Values estimated by a neural network for known or invented materials.

When La2Pd3ZnSn4 (P-4m2) is calculated with ML-DFT (r2SCAN), the highest plasma frequency is 4.92 eV.
When Ir2PdPt8 (C2/m) is calculated with ML-DFT (r2SCAN), the cohesive energy is 5.78 eV/atom.
We ran ML-r2SCAN shifted to the HSE06 gap with spin–orbit coupling on AlF3 (Pnma) and found that its direct absorption at 589 nm is 0.0 per μm.
We ran ML-r2SCAN+rVV10 shifted to the HSE06 gap on C₁₁H₁₃Br₂N₃OPt (P1̄) and found that its birefringence at long wavelengths is 0.30.
We ran ML-DFT (r2SCAN) on SnAl (C2/m) and found that its vibrational free energy (100 K) is 25.0 meV/atom.
When CrZnSnO6 (P42nm) is calculated with ML-r2SCAN+U, the bulk over shear modulus is 2.57.
When Sn(Mg) in 1:2 ordered perovskite barium magnesium tantalum oxide (defect formation energy minimized over growth conditions) is calculated with ML-r2SCAN with HSE06 band edges (remark: further charges may be stable), the formation energy with Fermi level at valence band top (charge +2) is -5.99 eV.
We ran ML-r2SCAN+U on natrochalcite-type NaNi₂Mo₂O₁₀H₃ and found that its bulk over shear modulus is 1.97.
We ran ML-DFT (r2SCAN) on V(Tl)× in ZrTi₂Nb₆Tl₃Pd₃ (Pm3̄m) and found that its change of the net moment by a vacancy is 0.001 μB.
When Ba₃AgTa₂O₉ (Immm) is calculated with ML-r2SCAN shifted to the HSE06 gap, the direct absorption at 589 nm is 11.3 per μm.
When ZnBi₇Sb₇Se₂₁S (P6̄c2) is calculated with ML-r2SCAN+rVV10, the isochoric specific heat at 298 K is 0.220 J/(g K).
We ran ML-r2SCAN+rVV10 on Tl₂PbHfS₄ (C2/c) and found that its formation energy with spin-orbit coupling is -1.01 eV/atom.
We ran ML-HSE06+D3 on Sr₃CdI₈ (P6₃mc) and found that its magnetic moment is 0.000 μB/atom.
We ran ML-DFT (r2SCAN) on the (10-14) surface of CaZnO2 (P3121) and found that its tensile surface stress averaged over directions is -0.32 N/m.
We ran ML-r2SCAN+U on MgNi₄O₈ (R3̄m) and found that its elastic constant (C44) is 48.8 GPa.
When Ta₂Pd₆Pt (C2/m) is calculated with ML-DFT (r2SCAN), the states at Fermi level is 0.487 per eV per atom.